Machine-learning estimates, not calculations

With ML-r²SCAN+rVV10, we obtain for Co2FeAl(110) [Fm-3m] on top of Sr2ZnN2(001) [I4/mmm] (remark: this method failed a lab check: work of separation) a W_sep of 0.99 J/m^2.
With ML-r²SCAN+rVV10, we obtain for LaGa2(0001) [P6/mmm] on top of SrAg5(0001) [P6/mmm] a W_sep of 2.01 J/m^2.
With ML-r²SCAN+rVV10, we obtain for Cr3C(010) [Pnma] on top of Mo2GaC(0001) [P6_3/mmc] a W_sep of 6.23 J/m^2.
Calculations on CdZnTe2(001) [P-4m2] [zincblende (100)] on top of Al2O3(100) [C2/m] with ML-r²SCAN+rVV10 yield a W_sep of 0.29 J/m^2.